Output of a DFT surrogate (not calculations).

| Formula | Method | Remark | Result |
|---|---|---|---|
| In0.9375Al0.0625As0.375P0.625/Ga0.0625In0.9375As heterojunction on a (001) InP substrate | ML-HSE06 + SOC | this method failed a lab check | conduction-band edge of In0.9375Ga0.0625As above that of In0.9375Al0.0625As0.375P0.625 -0.4 eV |
| GaP/In0.5625Al0.4375As0.6875P0.3125 on GaP(001) | ML-HSE06 + SOC | this method failed a lab check | conduction-band edge of In0.5625Al0.4375As0.6875P0.3125 above that of GaP -0.4 eV |
| Ga0.875Al0.125Sb/Ga0.625In0.375Sb heterojunction on a (110) AlAs0.25Sb0.75 substrate | ML-HSE06 + SOC | this method failed a lab check | conduction-band edge of In0.375Ga0.625Sb above that of Al0.125Ga0.875Sb -0.2 eV |
| Ga0.6875In0.3125As/Ga0.125In0.875As heterojunction on a (001) In0.25Al0.75As substrate | ML-HSE06 + SOC | this method failed a lab check | conduction-band edge of In0.875Ga0.125As above that of In0.3125Ga0.6875As -0.2 eV |
| Ge0.21875Si0.78125/Ge0.875Si0.125 heterojunction on a (110) Si0.25Ge0.75 substrate | ML-HSE06 + SOC | this method failed a lab check | conduction-band edge of Si0.125Ge0.875 above that of Si0.78125Ge0.21875 0.3 eV |
| Al0.9375Ga0.0625As0.375P0.625/AlSb0.9375As0.0625 heterojunction on a (110) InP substrate | ML-HSE06 + SOC | this method failed a lab check | conduction-band edge of AlAs0.0625Sb0.9375 above that of Al0.9375Ga0.0625As0.375P0.625 0.3 eV |
| AlAs0.5P0.5/In0.0625Al0.9375As on InP(001) | ML-HSE06 + SOC | this method failed a lab check | conduction-band edge of In0.0625Al0.9375As above that of AlAs0.5P0.5 0.3 eV |
| Cd0.625Hg0.375Se/AlSb heterojunction on a (001) InAs substrate | ML-HSE06 + SOC | this method failed a lab check | conduction-band edge of AlSb above that of Hg0.375Cd0.625Se 1.6 eV |
| In0.625Al0.375As0.25P0.75/In0.375Al0.3125Ga0.3125P on GaAs(001) | ML-HSE06 + SOC | this method failed a lab check | conduction-band edge of In0.375Al0.3125Ga0.3125P above that of In0.625Al0.375As0.25P0.75 -0.1 eV |
| AlSb0.3125As0.6875/Mg0.875Hg0.125Se heterojunction on a (001) GaAs substrate | ML-HSE06 + SOC | this method failed a lab check | conduction-band edge of Hg0.125Mg0.875Se above that of AlAs0.6875Sb0.3125 -0.3 eV |
| In0.1875Ga0.8125As0.1875Sb0.8125/Ga0.9375Al0.0625Sb heterojunction on a (001) InP substrate | ML-HSE06 + SOC | this method failed a lab check | conduction-band edge of Al0.0625Ga0.9375Sb above that of In0.1875Ga0.8125As0.1875Sb0.8125 0.3 eV |
| AlP0.4375As0.5625/Ge heterojunction on a (001) AlP substrate | ML-HSE06 + SOC | this method failed a lab check | conduction-band edge of Ge above that of AlAs0.5625P0.4375 0.3 eV |